Estimates, from a fitted model

Columns: ML-estimated fundamental gap [electron volts]; ML-estimated energy of formation [eV/atom]; ML-estimated volume per atom [Å³]; ML-estimated melting point T_m [kelvins]; ML-estimated Debye temperature [kelvin]
DyTiO3 is 1.24 -3.6 11.59 2395 460
GaSe0.3O0.7 is 2.66 -1.6 17.52 1385 300
KZrTe3Ir [Cmcm] is 0.20 -0.9 28.8 1325 150
LiYGe2Se5 is 1.79 -1.0 24.0 1101 220
CdAgAsS4 is 2.16 -0.31 22.6 840 210
Gd2NiRuO6 is 0.82 -2.5 11.59 1836 400
K6Ti0.25Zr1.75O7 is 4.28 -2.5 19.04 1347 330
Sn0.5Ge0.5Se is 0.95 -0.38 24.9 869 200